Neither calculated nor measured, every value below is a machine-learned model's estimate of what the named method would find. Some random noise has been added.

This section concerns Cu_i-Br_O in corundum (Al2O3), whose binding energy (positive if they attract) (between neutral defects) in surrogate hybrid DFT (HSE06) is -0.6 eV.
The binding energy (positive if they attract) (between neutral defects) for a vacancy of Ti next to C on Ti's site in rutile TiO2 (P42/mnm), according to surrogate hybrid DFT (HSE06), is 0.2 eV.
This section concerns the Si_O–C_O pair in anatase (TiO2), whose pair binding energy for neutral pair from neutral constituents (positive if bound) in surrogate hybrid DFT (HSE06) is about 1.7 eV.
With the surrogate hybrid DFT (HSE06) functional, the binding energy (positive if they attract) (between neutral defects) for a nearest-neighbor Au_B–Feᵢ pair in cubic boron arsenide works out to about 1.7 eV.
If you need the binding energy (positive if they attract) (between neutral defects) for the Y_{Ce}–Te_{O} pair in fluorite ceric oxide, surrogate hybrid DFT (HSE06) gives 0.68 eV.
